At the ML-r²SCAN+rVV10 level, amorphous Nb63La37 oxide (remark: a learned potential made the glass) shows a formation energy of -3.23 eV/atom.
According to ML-r²SCAN+rVV10, amorphous Si69P18Zr13 oxide (remark: a learned potential made the glass) has a formation energy of -2.92 eV/atom.
According to ML-r²SCAN+rVV10, a-Zr0.69Si0.27Ge0.04O1.63N0.24 (remark: a learned potential made the glass) has a formation energy of -3.11 eV/atom.
According to ML-r²SCAN+rVV10, a-(SiO2)0.684(Y2O3)0.25(Al2O3)0.066 (remark: a learned potential made the glass) has a formation energy of -3.34 eV/atom.
At the ML-r²SCAN+rVV10 level, a-Nb41Fe17N15H27 (at.%, ρ = 2.027 g/cm³) (remark: a learned potential made the glass) shows a formation energy of -0.26 eV/atom.
At the ML-r²SCAN+rVV10 level, a-Ga2O3–SnO2 (78.6 mol% Ga2O3, 21.4 mol% SnO2) (remark: a learned potential made the glass) shows a formation energy of -1.96 eV/atom.
According to ML-r²SCAN+rVV10, amorphous Ir71Zr29 oxynitride with 10% N (remark: a learned potential made the glass) has a formation energy of -1.96 eV/atom.
According to ML-r²SCAN, amorphous Fe50Cr25Si4B21 alloy (at.%) (remark: a learned potential made the glass) has a formation energy of 0.09 eV/atom.
According to ML-r²SCAN+rVV10, a-As19Sb11Se70 (at.%) (remark: a learned potential made the glass) has a formation energy of -0.04 eV/atom.
At the ML-r²SCAN+rVV10 level, a-(SnO2)0.49(GeO2)0.469(In2O3)0.042 (remark: a learned potential made the glass) shows a formation energy of -1.70 eV/atom.
At the ML-r²SCAN+rVV10 level, amorphous Hf55Ti25Sc14Al6 oxide (remark: a learned potential made the glass) shows a formation energy of -3.62 eV/atom.
At the ML-r²SCAN+rVV10 level, amorphous Mo80La13Al7 oxide (remark: a learned potential made the glass) shows a formation energy of -2.51 eV/atom.
At the ML-r²SCAN+rVV10 level, a-(SiO2)0.709(Al2O3)0.143(ZrO2)0.149 (remark: a learned potential made the glass) shows a formation energy of -3.08 eV/atom.
At the ML-r²SCAN+rVV10 level, a-W26Se74 (at.%) (remark: a learned potential made the glass) shows a formation energy of -0.43 eV/atom.
At the ML-r²SCAN level, a-Ni87In4N9 (at.%) (remark: a learned potential made the glass) shows a formation energy of 0.13 eV/atom.
At the ML-r²SCAN+rVV10 level, a-(TiO2)0.798(Ta2O5)0.156(SiO2)0.046 (remark: a learned potential made the glass) shows a formation energy of -3.19 eV/atom.
According to ML-r²SCAN+rVV10, a-TiO2–SiO2 (73 mol% TiO2, 27 mol% SiO2) (remark: a learned potential made the glass) has a formation energy of -3.18 eV/atom.
According to ML-r²SCAN+rVV10, amorphous La93Al7 oxide (remark: a learned potential made the glass) has a formation energy of -3.64 eV/atom.
At the ML-r²SCAN+rVV10 level, a-(Ta2O5)0.664(La2O3)0.206(SnO2)0.131 (remark: a learned potential made the glass) shows a formation energy of -3.14 eV/atom.
At the ML-r²SCAN+rVV10 level, a-(Al2O3)0.512(SiO2)0.425(La2O3)0.063 (remark: a learned potential made the glass) shows a formation energy of -3.19 eV/atom.
According to ML-r²SCAN, amorphous Fe69B26P5 alloy (at.%) (remark: a learned potential made the glass) has a formation energy of -0.04 eV/atom.
At the ML-r²SCAN+rVV10 level, a-(HfO2)0.685(Al2O3)0.105(SiO2)0.21 (remark: a learned potential made the glass) shows a formation energy of -3.48 eV/atom.
At the ML-r²SCAN+rVV10 level, a-(HfO2)0.63(TiO2)0.28(BaO)0.09 (remark: a learned potential made the glass) shows a formation energy of -3.61 eV/atom.
According to ML-r²SCAN+rVV10, amorphous Ga8Se92 (remark: a learned potential made the glass) has a formation energy of -0.03 eV/atom.